Estimated by a model fitted to DFT

formula & space group & system & theory & E_b for Si_O²⁻ + Crᵢ¹⁻ ⇌ (Si_O–Crᵢ)³⁻ (energy cost of separating the pair) [eV] \\
\hline
monoclinic HfO₂ & P2₁/c & Si-on-O substitution next to a Cr interstitial & surrogate DFT-HSE06 & 0.44 \\